Estimated by a model fitted to DFT

cubic diamond (C), substitutional O atom adjacent to interstitial C (O_{C}–Cᵢ) by surrogate DFT-HSE06 -> complex binding energy for neutral defects (positive if bound) 5.34 eV
2H-MoS₂, C substituting for S adjacent to a Be interstitial defect (C_{S}–Beᵢ) by surrogate DFT-HSE06 -> complex binding energy for Fermi level at the conduction band minimum (positive if bound) 2.91 eV
HfO2 in Pca21, C on Hf's site next to F on O's site by estimated DFT-HSE06 -> complex binding energy for C_{Hf}′′′′ + F_{O}′ -> (C_{Hf}-F_{O})′′′′′ (positive if bound) 2.18 eV
α-quartz SiO₂ in P3₂21, trigonal, Se substituting for O adjacent to Zr substituting for Si (Se_{O}–Zr_{Si}) by ML-DFT-HSE06 (remark: shallow levels aren't counted) -> charge-state transition level (0/−) under the CBM 0.78 eV